Machine-learning estimates, not calculations

When a defect pair of a nitrogen interstitial defect and germanium on the indium site in bixbyite In₂O₃ in Ia-3 is calculated with ML-HSE06, the E_bind for Ge_In• + Nᵢ• → (Ge_In-Nᵢ)•• (energy cost of separating the pair) is 0.16 eV. When a defect pair of a chromium interstitial defect and phosphorus on the oxygen site in alpha-quartz SiO₂ is calculated with ML-predicted HSE06, the E_bind for P_O• + Crᵢ• → (P_O-Crᵢ)•• (energy cost of separating the pair) is 1.15 eV. We ran ML-estimated HSE06 on S on C's site next to interstitial Co in C in Fd-3m and found that its E_bind for S_C• + Coᵢ• → (S_C-Coᵢ)•• (energy cost of separating the pair) is -0.87 eV. We ran ML-estimated HSE06 on a defect pair of a lithium interstitial defect and chlorine on the oxygen site in theta-Al₂O₃ and found that its E_bind for Cl_O• + Liᵢ• → (Cl_O-Liᵢ)•• (energy cost of separating the pair) is -0.4 eV. We ran surrogate HSE06 on Ga on Hf's site next to Na on Hf's site in HfZrO4 in Pc (an ordered alloy) and found that its E_bind for Ga_Hf′ + Na_Hf′′′ → (Ga_Hf-Na_Hf)′′′′ (energy cost of separating the pair) is -0.2 eV. When a defect pair of a cobalt interstitial defect and strontium on the indium site in zinc-blende InP in F-43m is calculated with estimated HSE06, the E_bind for Sr_In′ + Coᵢ•• → (Sr_In-Coᵢ)• (energy cost of separating the pair) is 0.86 eV. When a defect pair of cadmium on the carbon site and antisite carbon on the silicon sublattice in 3C-SiC in F-43m is calculated with surrogate HSE06, the E_bind for C_Si× + Cd_C× → (C_Si-Cd_C)× (energy cost of separating the pair) is 2.39 eV. We ran estimated HSE06 on Ag on Ga's site next to W on In's site in InGaZnO4 in P2/m (an ordered alloy) and found that its E_bind for Ag_Ga′ + W_In••• → (Ag_Ga-W_In)•• (energy cost of separating the pair) is 1.18 eV. When a defect pair of a chlorine interstitial defect and arsenic on the nitrogen site in wurtzite GaN in P6₃mc is calculated with ML-HSE06, the E_bind for As_N• + Clᵢ• → (As_N-Clᵢ)•• (energy cost of separating the pair) is 0.07 eV. We ran surrogate HSE06 on a defect pair of a fluorine interstitial defect and boron on the hafnium site in monoclinic HfO₂ and found that its E_bind for Fermi level at the host's own trapped hole's level (energy cost of separating the pair) is 0.71 eV. We ran ML-HSE06 on a defect pair of a manganese interstitial defect and gallium on the hafnium site in HfSiO₄ in I4₁/amd and found that its E_bind for neutral pair from neutral constituents (energy cost of separating the pair) is 5.07 eV. We ran ML-HSE06 on a defect pair of a substitutional zinc impurity and a substitutional lithium impurity in Si-I and found that its E_bind for Li_Si× + Zn_Si× → (Li_Si-Zn_Si)× (energy cost of separating the pair) is 1.88 eV. When a defect pair of tin on the boron site and antisite nitrogen on the boron sublattice in h-BN in P6₃/mmc is calculated with ML-HSE06, the E_bind for N_B′ + Sn_B′ → (N_B-Sn_B)′′ (energy cost of separating the pair) is 1.18 eV. We ran ML-HSE06 on a defect pair of a substitutional platinum impurity and a substitutional aluminum impurity in Ge-I and found that its E_bind for neutral pair from neutral constituents (energy cost of separating the pair) is 0.68 eV. When Ti on Ga's site next to interstitial Cu in β-Ga2O3 in C2/m is calculated with surrogate HSE06, the E_bind for neutral pair from neutral constituents (energy cost of separating the pair) is 0.16 eV. We ran ML-predicted HSE06 on Mg on Sc's site next to Zn on Sc's site in cubic Sc2O3 in Ia-3 and found that its E_bind for Mg_Sc′ + Zn_Sc′ → (Mg_Sc-Zn_Sc)′′ (energy cost of separating the pair) is -0.14 eV. When a defect pair of a manganese interstitial defect and zirconium on the zinc site in zinc-blende ZnSe is calculated with estimated HSE06, the E_bind for Zr_Zn•• + Mnᵢ• → (Zr_Zn-Mnᵢ)••• (energy cost of separating the pair) is -0.51 eV. When a defect pair of strontium on the germanium site and fluorine on the oxygen site in hexagonal GeO₂ is calculated with ML-HSE06, the E_bind for F_O• + Sr_Ge′′ → (F_O-Sr_Ge)′ (energy cost of separating the pair) is 3.08 eV. When Sc on Zr's site next to a vacancy of Zr in monoclinic ZrO2 in P21/c is calculated with estimated HSE06, the E_bind for Sc_Zr′ + V_Zr× → (Sc_Zr-V_Zr)′ (energy cost of separating the pair) is 0.22 eV.